SnF4(001) [I4/mmm]/TiO2(100) [P42/mnm]; ML-r2SCAN+rVV10 with HSE06 band edges; valence-band edge of the film above that of the substrate -3.10 eV
K2PtCl6(110) [Fm-3m]/Si(110) [Fd-3m], fit 2; ML-r2SCAN+rVV10 with HSE06 band edges; valence-band edge of the film above that of the substrate -1.64 eV
La2O3(0001) [P-3m1]/Rb2P3(011) [Fmmm]; ML-r2SCAN+rVV10 with HSE06 band edges; valence-band edge of the film above that of the substrate -2.78 eV
RbSmS2(10-14) [R-3m]/Tm2O2S(0001) [P-3m1], fit 2; ML-r2SCAN+rVV10 with HSE06 band edges (remark: 4f levels left out); valence-band edge of the film above that of the substrate 0.34 eV
LiCl(100) [Fm-3m]/InP(110) [F-43m]; ML-r2SCAN+rVV10 with HSE06 band edges; valence-band edge of the film above that of the substrate -2.76 eV
F-43m LiZnP(110) on F-43m ZnS(110); ML-r2SCAN+rVV10 with HSE06 band edges; valence-band edge of the film above that of the substrate 1.48 eV
XeF4(10-2) [P21/c]/YOF(0001) [R-3m]; ML-r2SCAN+rVV10 with HSE06 band edges; valence-band edge of the film above that of the substrate -2.36 eV
AlGa3N4(010) [Cm] [wurtzite (11-20)]/Cu2CdSiS4(110) [Pmn21]; ML-r2SCAN+rVV10 with HSE06 band edges; valence-band edge of the film above that of the substrate -1.07 eV
ZnTiO3(0001) [R-3]/UO2F2(0001) [R-3m]; ML-r2SCAN+rVV10 with HSE06 band edges; valence-band edge of the film above that of the substrate 2.23 eV
R-3m BaNiF6(11-20) on P-3m1 CaMg2N2(0001); ML-r2SCAN+rVV10 with HSE06 band edges; valence-band edge of the film above that of the substrate -3.01 eV
Bi2O3(11-1) [P21/c]/ZrGeO4(112) [I41/a]; ML-r2SCAN+rVV10 with HSE06 band edges; valence-band edge of the film above that of the substrate 1.53 eV
NaI(100) [Fm-3m]/ZnO(10-10) [P63mc]; ML-r2SCAN+rVV10 with HSE06 band edges; valence-band edge of the film above that of the substrate 0.30 eV
RuGa2(010) [Fddd]/MgO(100) [Fm-3m]; ML-r2SCAN+rVV10 with HSE06 band edges; valence-band edge of the film above that of the substrate 3.08 eV
Nb2O5(100) [C2/c]/Hf2N2S(01-11) [P-3m1]; ML-r2SCAN+rVV10 with HSE06 band edges; valence-band edge of the film above that of the substrate -2.97 eV
P63mc CdSe(10-10) on Fd-3m Ge(111); ML-r2SCAN+rVV10 with HSE06 band edges; valence-band edge of the film above that of the substrate -1.40 eV
ZrSe2(0001) [P-3m1]/GeO2(100) [I-42d], fit 2; ML-r2SCAN+rVV10 with HSE06 band edges; valence-band edge of the film above that of the substrate 3.85 eV
Ag2BaSnSe4(001) [I222]/Ba3W2O9(01-12) [R-3c]; ML-r2SCAN+rVV10 with HSE06 band edges; valence-band edge of the film above that of the substrate 3.18 eV
SrMg2N2(0001) [P-3m1]/CaS(100) [Fm-3m]; ML-r2SCAN+rVV10 with HSE06 band edges; valence-band edge of the film above that of the substrate 1.25 eV
InAs(111)A [F-43m]/MgCN2(01-12) [R-3m]; ML-r2SCAN+rVV10 with HSE06 band edges; valence-band edge of the film above that of the substrate 2.31 eV
XeF2(101) [I4/mmm]/BaZrO3(110) [Pm-3m]; ML-r2SCAN+rVV10 with HSE06 band edges; valence-band edge of the film above that of the substrate -1.10 eV
BaTiO3(010) [Amm2]/CdSe(10-10) [P63mc]; ML-r2SCAN+rVV10 with HSE06 band edges; valence-band edge of the film above that of the substrate -1.73 eV
Fm-3m SrF2(110) on I41/a CaWO4(001); ML-r2SCAN+rVV10 with HSE06 band edges; valence-band edge of the film above that of the substrate -1.50 eV
MoS2(0001) [P63/mmc]/Si3N4(11-20) [P63/m]; ML-r2SCAN+rVV10 with HSE06 band edges; valence-band edge of the film above that of the substrate 1.04 eV
Pnma Sb2Se3(100) on I-42m Cu2HgGeS4(110); ML-r2SCAN+rVV10 with HSE06 band edges; valence-band edge of the film above that of the substrate -0.23 eV
PrOBr(001) [P4/nmm]/SnO2(110) [P42/mnm]; ML-r2SCAN+rVV10 with HSE06 band edges (remark: 4f levels left out); valence-band edge of the film above that of the substrate 0.90 eV
HfO2(110) [Pca21]/ZnIn2Se4(100) [I-4]; ML-r2SCAN+rVV10 with HSE06 band edges; valence-band edge of the film above that of the substrate -1.29 eV
K2Se3(010) [Cmc21]/Si(111) [Fd-3m]; ML-r2SCAN+rVV10 with HSE06 band edges; valence-band edge of the film above that of the substrate -0.84 eV
Cmcm KCuO2(010) on P63/mmc GaS(0001); ML-r2SCAN+rVV10 with HSE06 band edges; valence-band edge of the film above that of the substrate 0.90 eV
F-43m LiZnP(110) on F-43m InSb(110); ML-r2SCAN+rVV10 with HSE06 band edges; valence-band edge of the film above that of the substrate -0.27 eV
I4/mmm Sr2ZnN2(110) on Fm-3m Ar(100); ML-r2SCAN+rVV10 with HSE06 band edges; valence-band edge of the film above that of the substrate 6.94 eV
AlN(0001)A [P63mc]/AlAs(100) [F-43m]; ML-r2SCAN+rVV10 with HSE06 band edges; valence-band edge of the film above that of the substrate -2.05 eV
Ca2Si(100) [Pnma]/K2PtCl4(111) [P4/mmm], fit 2; ML-r2SCAN+rVV10 with HSE06 band edges; valence-band edge of the film above that of the substrate 2.46 eV